Estimates, from a fitted model

# ML-estimated band gap [eV]; ML-estimated bulk modulus K [gigapascals]; ML-estimated total thermal conductivity [W/mK]; ML-estimated formation enthalpy [eV/at.]
ZnYZr<sub>4</sub>N<sub>7</sub> 2.16 190 3.68 -1.65
Mn<sub>5</sub>V<sub>2</sub>O<sub>10</sub> 2.29 110 2.68 -2.23
AsGa<sub>0.95</sub>In<sub>0.05</sub> 1.33 72 17.0 -0.40
RbBe<sub>0.98</sub>Ca<sub>0.02</sub>Sb 1.28 29 4.35 -0.32
Sr<sub>0.1</sub>Ca<sub>0.9</sub>Rh<sub>2</sub>O<sub>4</sub> (Pnma) 1.68 190 5.3 -1.69
LiMnP 1.11 49 7.1 -0.72
Ca3.53Y0.47Bi3 0.40 41 0.96 -0.99
Na3SeI (Im-3m) 3.02 21 1.39 -1.30
Ga<sub>2</sub>HgTe<sub>4</sub> 1.30 32 1.26 -0.38
K<sub>1.14</sub>Cs<sub>0.86</sub>SrTa<sub>2</sub>O<sub>7</sub> 3.78 90 1.74 -2.99
BaCu<sub>2</sub>GeSe<sub>3.9</sub>S<sub>0.1</sub> 1.90 49 0.71 -0.85
BaBAs<sub>0.4</sub>P<sub>0.6</sub>O<sub>5</sub> 5.97 80 2.22 -2.82
Ca<sub>4</sub>Nd<sub>6</sub>O<sub>13</sub> 4.97 110 1.89 -3.54
NaFe<sub>2</sub>YO<sub>5</sub> 1.85 140 5.00 -2.37
MnMgTe<sub>1.9</sub>S<sub>0.1</sub> 2.41 38 2.27 -0.79
Cs<sub>2</sub>ZnS<sub>2</sub> 4.03 21 0.82 -1.30
MnCl 3.01 26 2.65 -1.04
KAg5(PSe4)2 1.84 35 0.259 -0.31
Al<sub>2</sub>Hg<sub>2</sub>Te<sub>5</sub> 1.40 32 0.76 -0.42
CsYMgSe<sub>3</sub> 2.90 26 1.10 -1.83
Ag<sub>3</sub>As<sub>0.9</sub>P<sub>0.1</sub>S<sub>4</sub> 1.79 46 0.363 -0.15
Zn3Pd3As4O16 2.28 63 3.95 -1.37
Sn<sub>0.22</sub>Ge<sub>0.78</sub>O<sub>2</sub> 4.26 230 25.2 -1.96
LaYSe<sub>3</sub> 1.57 66 1.20 -2.19